As a reference point, Si0.96Ge0.04 has an ML-estimated electron effective mass of 0.365 m_e.